Values estimated by a neural network for materials that may not exist.

Compound & Symmetry & System & Functional & Remark & Result \\
\hline
β-Al1.25In0.25Ga0.5O3/β-Al0.25Ga1.75O3 on β-Al0.75Ga1.25O3(010) & - & - & an ML model of a dielectric-dependent hybrid + spin-orbit coupling & this method failed a lab check & electron barrier from the first layer into the second -0.5 eV \\
TaTcOsGe (tantalum technetium osmium germanide) & #216 & - & ML-r2SCAN+rVV10 & - & plasma frequency 1.4 eV \\
BiAlCl$_{6}$ (bismuth aluminum chloride) & #146 & (10$\bar{1}$4) face & ML-r²SCAN & - & surface energy 0.1 J/m2 \\
FeRh$_{5}$Sn$_{4}$ intermetallic & #123 & - & ML-r²SCAN & - & shear modulus 52 GPa \\
amorphous Sb26Zn9Ag44Te21 & - & - & ML-r2SCAN+rVV10 & a learned potential made the glass & formation energy 0.1 eV/atom \\
amorphous 40Ga$_{2}$O$_{3}$·31In$_{2}$O$_{3}$·29Al$_{2}$O$_{3}$ & - & - & ML-r2SCAN+rVV10 & a learned potential made the glass & formation energy -2.3 eV/atom \\
amorphous SiO$_{2}$/HfO$_{2}$ stack with an oxide layer whose cations are 75% lithium and 25% promethium & - & - & ML-r²SCAN & a learned potential made the glass; this method failed a lab check; the HfO2 is largely crystalline & threshold shift -0.79 V \\
amorphous Tb0.7Al0.3O1.09N0.27 on InGaSb2 & - & - & ML-r2SCAN with hybrid band edges & a learned potential made the glass; this method failed a lab check; 4f levels left out & electron barrier 2.5 eV \\
amorphous Al$_{11}$Ge$_{12}$Sb$_{23}$Te$_{54}$ & - & - & ML-HSE & a learned potential made the glass & estimated gap without tail states 1.4 eV \\
Zn$_{x}$Cd$_{1-x}$Se (x = 0.25)/Hg$_{x}$Mg$_{1-x}$Se (x = 0.3125), pseudomorphic on Zn$_{0.125}$Cd$_{0.875}$Se(001) & - & - & ML-HSE06 + spin-orbit coupling & this method failed a lab check & electron barrier from the first layer into the second 0.2 eV \\
C$_{2}$PtN$_{4}$ & #55 & - & ML-r2SCAN+rVV10 & - & estimated band gap 1.4 eV \\
niobium monoboride & #63 & boron diffusion via vacancies, path: the easiest & ML-r2SCAN on a learned potential's paths & - & migration barrier 1.6 eV \\
Zr$_{3}$SiO$_{8}$ & #154 & - & ML-r²SCAN & - & mean lattice thermal conductivity with one isotope of each element at 300 K by the Boltzmann equation in r2SCAN 3.0 W/(m K) \\
CsKAg4Se2S & P4/nmm & - & ML-HSEsol & - & formation energy -0.6 eV/atom \\
interface between Y$_{0.7}$La$_{0.3}$O$_{0.91}$N$_{0.39}$ and SiGe$_{3}$ & - & - & ML-r2SCAN with hybrid band edges & a learned potential made the glass; this method failed a lab check & electron barrier 1.4 eV \\
Y$_{2}$TiO$_{5}$ (yttrium titanium oxide) & #14 & - & ML-HSE & - & electronic permittivity 3.7 \\